Estimates, from a fitted model

For each compound: ML-estimated refractive index; ML-estimated thermal conductivity [W m⁻¹ K⁻¹]
TbCuTe₂ClO₆: 1.98, 1.67
NaCuCl₃(H₂O)₂ (Pnma, #62): 1.65, 1.58
K₁.₂Cs₀.₈CaC₂O₆: 1.59, 1.43
Sr₂SiH₂O₅: 1.64, 1.96
Ni₃Mo₂O₉: 2.20, 4.13
SnO₁.₁₃Se₀.₈₇: 2.66, 7.0
Ba₂F₄O₃V: 1.70, 1.64
Mn2Tl2Se3O12: 1.87, 1.26
ErBi1.6Fe0.4IO4: 2.47, 1.19
Yb₃Tl₃Sb₂Se₁₁: 3.19, 0.56
Sc₂W₅O₁₃: 2.59, 5.2
CsTaSb₂: 3.40, 2.18
GeCO₄: 1.61, 7.7
Ga₂Si₆Hg₃O₁₈: 1.73, 2.69
PH₄F: 1.52, 2.84
Yb(BO₂)₃ (C2/c, #15): 1.71, 7.8
LiLu₀.₉₉Ho₀.₀₁F₄: 1.47, 4.54
Rb₁₁Mn₆PtCl₂₇: 1.67, 0.84
CaH₂NBrO₃: 1.68, 1.51
TlTbCl4: 1.86, 0.60
CrTeHO₃: 2.23, 2.48
Cs₂Sr₂Mo₃O₁₂: 1.73, 1.36
Rb2Hg2H2Cl4Br2O (Pc): 1.73, 0.312